Learned estimates of DFT results for possibly hypothetical materials (not simulated directly).

C₁₁H₁₇NO₂ in P2₁, N on the C site (N_C) / ML-DD-RSH-CAM (remark: further charges may be stable) / ε(1-/0) − Ev 4.51 eV